A fitted model's guesses for possibly hypothetical materials (not first-principles results).

We ran an ML model of a dielectric-dependent hybrid + SOC on the β-AlGa<sub>0.75</sub>In<sub>0.25</sub>O<sub>3</sub>–β-Al<sub>0.25</sub>In<sub>0.25</sub>Ga<sub>1.5</sub>O<sub>3</sub> heterointerface on β-Al<sub>1.5</sub>In<sub>0.25</sub>Ga<sub>0.25</sub>O<sub>3</sub>(010) (remark: this method failed a lab check) and found that its CBO (β-Al<sub>0.25</sub>In<sub>0.25</sub>Ga<sub>1.5</sub>O<sub>3</sub> − β-AlIn<sub>0.25</sub>Ga<sub>0.75</sub>O<sub>3</sub>) is -0.65 eV.
We ran an ML model of a dielectric-dependent hybrid + SOC on the Pb<sub>0.5</sub>Ca<sub>0.5</sub>HfO<sub>3</sub>–Sr<sub>0.5</sub>Ca<sub>0.5</sub>Sn<sub>0.75</sub>Ge<sub>0.25</sub>O<sub>3</sub> heterointerface on Ba<sub>0.5</sub>Pb<sub>0.5</sub>Zr<sub>0.5</sub>Ge<sub>0.5</sub>O<sub>3</sub>(001) (remark: this method failed a lab check) and found that its CBO (Sr<sub>0.5</sub>Ca<sub>0.5</sub>Sn<sub>0.75</sub>Ge<sub>0.25</sub>O<sub>3</sub> − Ca<sub>0.5</sub>Pb<sub>0.5</sub>HfO<sub>3</sub>) is -1.95 eV.
We ran an ML model of a dielectric-dependent hybrid + SOC on the LaScO<sub>3</sub>–BaTiO<sub>3</sub> heterointerface on SrTiO<sub>3</sub>(001) (remark: this method failed a lab check) and found that its CBO (BaTiO<sub>3</sub> − LaScO<sub>3</sub>) is -2.86 eV.
We ran an ML model of a dielectric-dependent hybrid + SOC on the β-Al<sub>0.75</sub>In<sub>0.5</sub>Ga<sub>0.75</sub>O<sub>3</sub>–β-AlGa<sub>0.75</sub>In<sub>0.25</sub>O<sub>3</sub> heterointerface on β-Al<sub>0.75</sub>In<sub>0.25</sub>GaO<sub>3</sub>(010) (remark: this method failed a lab check) and found that its CBO (β-AlIn<sub>0.25</sub>Ga<sub>0.75</sub>O<sub>3</sub> − β-Al<sub>0.75</sub>In<sub>0.5</sub>Ga<sub>0.75</sub>O<sub>3</sub>) is 0.67 eV.
We ran an ML model of a dielectric-dependent hybrid + SOC on the K<sub>0.5</sub>Na<sub>0.5</sub>Ta<sub>0.25</sub>Nb<sub>0.75</sub>O<sub>3</sub>–LaScO<sub>3</sub> heterointerface on BiSc<sub>0.25</sub>In<sub>0.75</sub>O<sub>3</sub>(001) (remark: this method failed a lab check) and found that its CBO (LaScO<sub>3</sub> − K<sub>0.5</sub>Na<sub>0.5</sub>Ta<sub>0.25</sub>Nb<sub>0.75</sub>O<sub>3</sub>) is 2.92 eV.
When the β-Ga<sub>1.5</sub>Al<sub>0.5</sub>O<sub>3</sub>–β-Ga<sub>0.75</sub>Al<sub>1.25</sub>O<sub>3</sub> heterointerface on β-AlGaO<sub>3</sub>(001) is calculated with an ML model of a dielectric-dependent hybrid + SOC (remark: this method failed a lab check), the CBO (β-Al<sub>1.25</sub>Ga<sub>0.75</sub>O<sub>3</sub> − β-Al<sub>0.5</sub>Ga<sub>1.5</sub>O<sub>3</sub>) is 0.79 eV.
We ran an ML model of a dielectric-dependent hybrid + SOC on LaLuO3/YGaO3 on BaZr0.25Ge0.75O3(001) (remark: this method failed a lab check) and found that its CBO (YGaO<sub>3</sub> − LaLuO<sub>3</sub>) is -1.46 eV.
When β-Al0.25In0.5Ga1.25O3/β-AlGaO3 on β-Lu2O3(−201) is calculated with an ML model of a dielectric-dependent hybrid + SOC (remark: this method failed a lab check), the CBO (β-AlGaO<sub>3</sub> − β-Al<sub>0.25</sub>In<sub>0.5</sub>Ga<sub>1.25</sub>O<sub>3</sub>) is 0.86 eV.
When β-AlGaO3/β-Al1.5In0.5O3 on β-Ga2O3(−201) is calculated with an ML model of a dielectric-dependent hybrid + SOC (remark: this method failed a lab check), the CBO (β-Al<sub>1.5</sub>In<sub>0.5</sub>O<sub>3</sub> − β-AlGaO<sub>3</sub>) is 0.17 eV.
We ran an ML model of a dielectric-dependent hybrid + SOC on Sr0.5Ca0.5Zr0.75Ti0.25O3/PbZr0.5Ti0.5O3 on K0.5Ag0.5NbO3(001) (remark: this method failed a lab check) and found that its CBO (PbZr<sub>0.5</sub>Ti<sub>0.5</sub>O<sub>3</sub> − Sr<sub>0.5</sub>Ca<sub>0.5</sub>Zr<sub>0.75</sub>Ti<sub>0.25</sub>O<sub>3</sub>) is -0.41 eV.
When the KNbO<sub>3</sub>–Ca<sub>0.5</sub>Ba<sub>0.5</sub>ZrO<sub>3</sub> heterointerface on LaScO<sub>3</sub>(001) is calculated with an ML model of a dielectric-dependent hybrid + SOC (remark: this method failed a lab check), the CBO (Ba<sub>0.5</sub>Ca<sub>0.5</sub>ZrO<sub>3</sub> − KNbO<sub>3</sub>) is 2.21 eV.
When the β-Al<sub>0.5</sub>In<sub>0.25</sub>Ga<sub>1.25</sub>O<sub>3</sub>–β-In<sub>0.5</sub>Al<sub>1.5</sub>O<sub>3</sub> heterointerface on β-Ga<sub>2</sub>O<sub>3</sub>(001) is calculated with an ML model of a dielectric-dependent hybrid + SOC (remark: this method failed a lab check), the CBO (β-Al<sub>1.5</sub>In<sub>0.5</sub>O<sub>3</sub> − β-Al<sub>0.5</sub>In<sub>0.25</sub>Ga<sub>1.25</sub>O<sub>3</sub>) is 0.60 eV.
We ran an ML model of a dielectric-dependent hybrid + SOC on the PbTi<sub>0.75</sub>Hf<sub>0.25</sub>O<sub>3</sub>–SrHfO<sub>3</sub> heterointerface on SrTiO<sub>3</sub>(001) (remark: this method failed a lab check) and found that its CBO (SrHfO<sub>3</sub> − PbHf<sub>0.25</sub>Ti<sub>0.75</sub>O<sub>3</sub>) is 2.48 eV.
We ran an ML model of a dielectric-dependent hybrid + SOC on the SrGeO<sub>3</sub>–NaSb<sub>0.5</sub>Ta<sub>0.5</sub>O<sub>3</sub> heterointerface on NdScO<sub>3</sub>(001) (remark: this method failed a lab check) and found that its CBO (NaTa<sub>0.5</sub>Sb<sub>0.5</sub>O<sub>3</sub> − SrGeO<sub>3</sub>) is 2.01 eV.
When the Pb<sub>0.5</sub>Ba<sub>0.5</sub>SnO<sub>3</sub>–PbHfO<sub>3</sub> heterointerface on Ba<sub>0.5</sub>Pb<sub>0.5</sub>TiO<sub>3</sub>(001) is calculated with an ML model of a dielectric-dependent hybrid + SOC (remark: this method failed a lab check), the CBO (PbHfO<sub>3</sub> − Ba<sub>0.5</sub>Pb<sub>0.5</sub>SnO<sub>3</sub>) is 0.72 eV.
When the PbSnO<sub>3</sub>–LaScO<sub>3</sub> heterointerface on BaTi<sub>0.5</sub>Ge<sub>0.5</sub>O<sub>3</sub>(001) is calculated with an ML model of a dielectric-dependent hybrid + SOC (remark: this method failed a lab check), the CBO (LaScO<sub>3</sub> − PbSnO<sub>3</sub>) is 2.59 eV.
When the SrHfO<sub>3</sub>–BaSnO<sub>3</sub> heterointerface on BaHf<sub>0.5</sub>Ti<sub>0.5</sub>O<sub>3</sub>(001) is calculated with an ML model of a dielectric-dependent hybrid + SOC (remark: this method failed a lab check), the CBO (BaSnO<sub>3</sub> − SrHfO<sub>3</sub>) is -3.32 eV.
When the PbSnO<sub>3</sub>–KNbO<sub>3</sub> heterointerface on La<sub>0.5</sub>Y<sub>0.5</sub>LuO<sub>3</sub>(001) is calculated with an ML model of a dielectric-dependent hybrid + SOC (remark: this method failed a lab check), the CBO (KNbO<sub>3</sub> − PbSnO<sub>3</sub>) is -0.54 eV.
When Sr0.5Pb0.5ZrO3/Ba0.5Ca0.5SnO3 on BiScO3(001) is calculated with an ML model of a dielectric-dependent hybrid + SOC (remark: this method failed a lab check), the CBO (Ba<sub>0.5</sub>Ca<sub>0.5</sub>SnO<sub>3</sub> − Sr<sub>0.5</sub>Pb<sub>0.5</sub>ZrO<sub>3</sub>) is -1.79 eV.
We ran an ML model of a dielectric-dependent hybrid + SOC on the CaHfO<sub>3</sub>–CaZrO<sub>3</sub> heterointerface on SrTiO<sub>3</sub>(001) (remark: this method failed a lab check) and found that its CBO (CaZrO<sub>3</sub> − CaHfO<sub>3</sub>) is -0.54 eV.
We ran an ML model of a dielectric-dependent hybrid + SOC on the β-Al<sub>0.25</sub>In<sub>0.25</sub>Ga<sub>1.5</sub>O<sub>3</sub>–β-Ga<sub>1.5</sub>In<sub>0.5</sub>O<sub>3</sub> heterointerface on β-Al<sub>0.75</sub>Ga<sub>1.25</sub>O<sub>3</sub>(010) (remark: this method failed a lab check) and found that its CBO (β-In<sub>0.5</sub>Ga<sub>1.5</sub>O<sub>3</sub> − β-Al<sub>0.25</sub>In<sub>0.25</sub>Ga<sub>1.5</sub>O<sub>3</sub>) is -0.53 eV.
We ran an ML model of a dielectric-dependent hybrid + SOC on K0.5Na0.5Ta0.25Nb0.75O3/SrSnO3 on K0.5Ag0.5Ta0.75Sb0.25O3(001) (remark: this method failed a lab check) and found that its CBO (SrSnO<sub>3</sub> − K<sub>0.5</sub>Na<sub>0.5</sub>Ta<sub>0.25</sub>Nb<sub>0.75</sub>O<sub>3</sub>) is 0.72 eV.
We ran an ML model of a dielectric-dependent hybrid + SOC on the PbZrO<sub>3</sub>–KNb<sub>0.5</sub>Ta<sub>0.5</sub>O<sub>3</sub> heterointerface on LaScO<sub>3</sub>(001) (remark: this method failed a lab check) and found that its CBO (KTa<sub>0.5</sub>Nb<sub>0.5</sub>O<sub>3</sub> − PbZrO<sub>3</sub>) is -0.99 eV.
When β-Al1.25Ga0.75O3/β-In0.25Ga1.75O3 on β-In0.25Ga1.75O3(−201) is calculated with an ML model of a dielectric-dependent hybrid + SOC (remark: this method failed a lab check), the CBO (β-In<sub>0.25</sub>Ga<sub>1.75</sub>O<sub>3</sub> − β-Al<sub>1.25</sub>Ga<sub>0.75</sub>O<sub>3</sub>) is -1.00 eV.